Machine-learning estimates, not calculations

trigonal Ti3O(0001) deposited on cubic Ir2P(111) by ML-r2SCAN+rVV10 => work of separation (WoS) 5.3 J/m^2
orthorhombic CuSbS2(001) deposited on tetragonal Ba2ZnN2(001) by ML-r2SCAN+rVV10 => work of separation (WoS) 0.9 J/m^2
hexagonal YGa2(0001) deposited on trigonal PtSe2(0001) by ML-r2SCAN+rVV10 => work of separation (WoS) 2 J/m^2
hexagonal Os(0001) deposited on cubic Nb3Sn(111) by ML-r2SCAN+rVV10 => work of separation (WoS) 4.8 J/m^2
P63/mmc BN(0001) on P-3m1 MgAl2C2(10-11) by ML-r2SCAN+rVV10 => work of separation (WoS) 0.4 J/m^2
hexagonal PtSb(10-11) deposited on orthorhombic WTe2(001) by ML-r2SCAN+rVV10 => work of separation (WoS) 1 J/m^2
Pd(001) on top of B-terminated aluminium diboride-type AlB2(0001) by ML-r2SCAN+rVV10 (remark: this method has passed no lab check, and failed one on pairs that react) => interfacial cleavage energy 3.7 J/m^2
tetragonal Mo5Ge3(110) deposited on trigonal SnSe2(0001) by ML-r2SCAN+rVV10 (remark: this method failed a lab check: work of separation) => work of separation (WoS) 2.7 J/m^2
tetragonal FeGa3(101) deposited on trigonal MgCl2(0001) by ML-r2SCAN+rVV10 => work of separation (WoS) 0.2 J/m^2
Cmce KO(110) on Fm-3m BaTe(100) by ML-r2SCAN+rVV10 => work of separation (WoS) 0.6 J/m^2
cubic YbHg(110) deposited on cubic SrHg(100) by ML-r2SCAN+rVV10 => work of separation (WoS) 1.6 J/m^2
trigonal Co2AlSi2(0001) deposited on cubic TmAu(111) by ML-r2SCAN+rVV10 => work of separation (WoS) 2.9 J/m^2
trigonal Ta2C(01-11) deposited on hexagonal Os(0001) by ML-r2SCAN+rVV10 => work of separation (WoS) 4.9 J/m^2
cubic PtSn2(111) deposited on orthorhombic AgCuS(001) by ML-r2SCAN+rVV10 (remark: this method failed a lab check: work of separation) => work of separation (WoS) 1.4 J/m^2
Mg(0001) on top of W5Si3-type Mo5Si3(101) by ML-r2SCAN+rVV10 (remark: this method has passed no lab check, and failed one on pairs that react) => interfacial cleavage energy 2.4 J/m^2
trigonal Ti3O(10-10) deposited on hexagonal Cd(10-10) by ML-r2SCAN+rVV10 => work of separation (WoS) 2.5 J/m^2
P41212 Ti5Si4(100) on Pm-3m LaSn3(111) by ML-r2SCAN+rVV10 => work of separation (WoS) 2.2 J/m^2
cubic Sr3SnO(100) deposited on cubic LaH2(111) by ML-r2SCAN+rVV10 => work of separation (WoS) 1.3 J/m^2
orthorhombic CoGe2(201) deposited on tetragonal MnAl(001) by ML-r2SCAN+rVV10 => work of separation (WoS) 3.1 J/m^2
orthorhombic In4Te3(010) deposited on cubic BN(110) by ML-r2SCAN+rVV10 => work of separation (WoS) 0.3 J/m^2
Cmc21 MoP2(111) on Fm-3m Ca(100) by ML-r2SCAN+rVV10 => work of separation (WoS) 2.1 J/m^2
I41/amd Sn(110) on P42/mnm TiO2(100) by ML-r2SCAN+rVV10 (remark: this method failed a lab check: work of separation) => work of separation (WoS) 0.5 J/m^2
Cmcm SrSn(001) on P63/mmc BN(0001) by ML-r2SCAN+rVV10 (remark: this method failed a lab check: work of separation) => work of separation (WoS) 0.3 J/m^2
P4/mmm NbRu(111) on P63mc AlN(10-10) by ML-r2SCAN+rVV10 (remark: this method failed a lab check: work of separation) => work of separation (WoS) 2.6 J/m^2